Rough figures, taken from calculations and perturbed at random

S on O's site next to Si on Hf's site in monoclinic HfO2 in P21/c was studied in approximate DFT-HSE06 (remark: S_O–Si_Hf(+4) has rearranged away from the named sites; a level of S_O–Si_Hf may be missing), where its (0/4+) transition level above the valence band equals 2.24 eV.